Predictions of a model fitted to DFT for real and hypothetical materials (not first-principles results).

Dy2FeAsO7 in Imma by ML-r²SCAN+U+rVV10 and HSE06 => static k value 21.8
BaGa2Se2S2 in Cccm by ML-r²SCAN and r²SCAN+rVV10 => static k value 8.6
La2Ag2O2TeSe in P4mm by ML-r²SCAN => static k value 21.2
Sc8SbO4(AsO4)7 in I-42m by ML-r²SCAN => static k value 15.9
NiRuO3·H2O in P21/c by ML-r²SCAN+U+rVV10 and HSE06 => static k value 10.4
Ba3AlAs3 in Pnma by ML-r²SCAN => static k value 18.8
CoCaS2 in C2/m by ML-r²SCAN => static k value 13.4
Y2SeS2 in P21/c by ML-r²SCAN => static k value 17.3
Fe-microcline (KFeSi3O8) by ML-r²SCAN => static k value 5.98
Nd2Si2GePb2WO14 in P21 by ML-r²SCAN => static k value 18.4
FeCrMoO6 in R-3m by ML-r²SCAN+U and HSE06 => static k value 20.2
CsCl·2H2O in P21/c by ML-r²SCAN and r²SCAN+rVV10 => static k value 5.62
MgNbO3 in P-1 by ML-r²SCAN+U and HSE06 => static k value 16.3
MnB2Te4 in I-42m by ML-r²SCAN+rVV10 and PBEsol+U => static k value 12.1
Ba3Sr2Sn2N6 in C2/c by ML-r²SCAN => static k value 24.3
Hf2ZrO6 in P21/c by ML-HSE => static k value 19.3
Ca2Pt(SH)8 in P21/c by ML-r²SCAN => static k value 8.3
CsCO2 in P3121 by ML-r²SCAN => static k value 5.84
Ti2VO6 in C2/m by ML-r²SCAN and r²SCAN+rVV10 => static k value 57.4
LiAl(SO4)2 (lithium aluminum sulfate) in P-1 by ML-r²SCAN => static k value 6.9
HgB4Se4 in I-4 by ML-HSEsol => static k value 9.9
Dy2HfO5 in C2/c by ML-PBE0 => static k value 18.9
Ca4Mn3CrAs8O28 in P21 by ML-PBEsol+U => static k value 10.7
C13H8BrNOS in P21 by ML-r²SCAN => static k value 4.14
Ag2BiGaS4 in Pmn21 by ML-r²SCAN and r²SCAN+rVV10 => static k value 13.9
Sr2Ca9CdO12 in Cmcm by ML-r²SCAN+rVV10 => static k value 15.5
BiGa(LaO3)2 in R-3 by ML-PBE0 => static k value 48.5
RaAl2SnS5 in Pna21 by ML-r²SCAN => static k value 14.5
Tb(HCO2)3 (terbium formate) in R3m by ML-r²SCAN => static k value 7.2
C11H16N4O in P-1 by ML-r²SCAN and r²SCAN+rVV10 => static k value 3.82
La6MoO12 in R-3 by ML-r²SCAN => static k value 32.3
MgTiRhIn in F-43m by ML-r²SCAN => static k value 42.5